Task: estimate the ML-r2SCAN+rVV10 result for Pt(111) on Ti-ended CaTiO3(010) (orthorhombic perovskite structure) (remark: this method failed a lab check).
Answer: ideal work of separation 1.31 J m-2